Neither calculated nor measured, every value below is a machine-learned model's estimate of what the named method would find. Some random noise has been added.

The ML-estimated hybrid DFT (HSE06) value of the binding energy (separated minus paired, all defects neutral) for In occupying one Mo site directly beside an extra Zr atom on the monolayer in 1L-MoS2 is 2.09 eV.
The entry for a substitutional Sn atom at the interface between Sr and SiGe (001) (remark: an idealized interface) records the ML-estimated DFT (r2SCAN) dopant segregation energy as -0.6 eV.
Q: What is the ML-estimated hybrid DFT (HSE06) E_bind (> 0 is attractive) for neutral defects for an interstitial Ag atom next to an O monovacancy in ordered Hf0.5Zr0.5O2 (No. 7, long-range-ordered alloy)? A: about 2.3 eV.
The short answer is that the ML-estimated DFT (r2SCAN) relaxed adhesion energy (work per area to split the interface, minimized over which surface keeps the impurity) for Ag (001)/Mo2N (001) with 12.5 atoms of F per square nanometre between film and substrate (remark: not checked against measurements) is 1.0 J/m^2.
Evaluating the segregation energy (negative when the best interface site is more stable than a site inside the semiconductor) for a single B atom replacing Ge at the buried interface of La0.6Al0.4O1.5-covered Ge (001) (remark: an idealized interface; a learned potential made the glass) with ML-estimated DFT (r2SCAN) gives -2.4 eV.
Within the ML-estimated r²SCAN+rVV10 approximation, the work of separation after relaxation for the Rh (001)/PdCoO2 (01-12) stack with 10.4 O atoms per square nanometre between the layers (remark: this method has passed no lab check, and failed one on pairs that react) takes the value 1.52 J/m^2.
Density functional theory with ML-estimated DFT (r2SCAN) puts the work of separation after relaxation for Sc (0001) deposited over 6.6e14 Zr atoms per square centimetre on B-terminated ZrB2 (0001) (remark: not checked against measurements) at about 4.3 J/m^2.
With the ML-estimated hybrid DFT (HSE06) functional, the defect-defect binding energy for one Ti atom in place of a host Te atom with an adsorbed Co atom as its nearest neighbour in 1L-MoTe2 (remark: all defects neutral) works out to 1.5 eV.
In the ML-estimated r²SCAN+rVV10 description of the Al (001)/C54-type TiSi2 (111) interface after the addition of C at 0.81 monolayer coverage (remark: this method has passed no lab check, and failed one on pairs that react), the relaxed work of separation (cost per unit area of detaching the film, with the impurity on the more favourable face) is 1.5 J/m^2.
Evaluating the interfacial work of separation (both surfaces relaxed, impurity retained by the one that binds it more strongly) for the Rh (001)/B-terminated NbB2 (0001) junction incorporating 10.3 atoms/nm² of C (remark: this method has passed no lab check, and failed one on pairs that react) with ML-estimated r²SCAN+rVV10 gives 1.9 J/m^2.
The segregation energy (dopant energy at the best interface site minus that inside the semiconductor) for TaNi2Ga on Si (110) with Zn at a site normally held by Si at the interface (remark: an idealized interface), according to ML-estimated DFT (r2SCAN), is -1.7 eV.
For the dopant-decorated vacancy Zn4V in silicon after capturing Mn at an interstitial site (remark: all defects neutral), we find the ML-estimated hybrid DFT (HSE06) incremental interstitial binding energy to be about 1.8 eV.
As for a film of Au (111) on K-terminated KMgF3 (001) with Si at 0.92 monolayer coverage at the interface (remark: this method failed a lab check: a work of adhesion's change between two substrates), the interfacial work of separation (both surfaces relaxed, impurity retained by the one that binds it more strongly) with ML-estimated r²SCAN+rVV10 comes out at 0.3 J/m^2.
The ML-estimated hybrid DFT (HSE06) number for the binding energy for neutral pair from neutral constituents (positive if bound) of a defect pair of germanium-site vanadium and the lithium interstitial in zinc-blende Si0.5Ge0.5 (chemically ordered alloy) is 1.0 eV.
Going by ML-estimated hybrid DFT (HSE06), the trapping energy (energy released when the neutral cluster binds one more neutral interstitial) for an interstitial Mo atom attached to a cluster of four B substituted next to a vacancy in α-Ge should be about 4.19 eV.
